According to ML-r2SCAN+rVV10 shifted to the HSE06 gap, C8H11BO4 (P-1, triclinic) has a refractive index along the c axis at 589 nm of 1.74.
According to ML-r2SCAN+rVV10 shifted to the HSE06 gap, TlNaCu2I4 (I222, orthorhombic) has a refractive index along the c axis at 589 nm of 2.24.
According to ML-r2SCAN+rVV10 shifted to the HSE06 gap, Cs3Sc3ZrSe8 (R-3m, rhombohedral) has a refractive index along the c axis at 589 nm of 2.54.
According to ML-r2SCAN shifted to the HSE06 gap with spin–orbit coupling, BiInSe3 (Ama2, orthorhombic) has a refractive index along the c axis at 589 nm of 4.20.
At the ML-r2SCAN+rVV10 shifted to the HSE06 gap level, Rb2NiS2 (Immm) shows a refractive index along the c axis at 589 nm of 1.90.
According to ML-r2SCAN shifted to the HSE06 gap, LiPr4AgO8 (Cmmm, orthorhombic) has a refractive index along the c axis at 589 nm of 2.30.
At the ML-r2SCAN shifted to the HSE06 gap level, Cs2SrCr2O8 (Imm2, orthorhombic) shows a refractive index along the c axis at 589 nm of 1.94.
According to ML-r2SCAN shifted to the HSE06 gap, Rb2ReH9 (P-62m) has a refractive index along the c axis at 589 nm of 1.72.
At the ML-r2SCAN+rVV10 shifted to the HSE06 gap level, CsAuF4 (cesium tetrafluoroaurate) (Immm, orthorhombic) shows a refractive index along the c axis at 589 nm of 1.64.
At the ML-r2SCAN+rVV10 shifted to the HSE06 gap level, SrCaCl4 (P-42m, tetragonal) shows a refractive index along the c axis at 589 nm of 1.74.
According to ML-r2SCAN shifted to the HSE06 gap, La2ZnS4 (P-4m2, tetragonal) has a refractive index along the c axis at 589 nm of 2.63.
At the ML-r2SCAN+rVV10 shifted to the HSE06 gap level, Tb2SiBr2 (P-3m1, trigonal) shows a refractive index along the c axis at 589 nm of 3.00.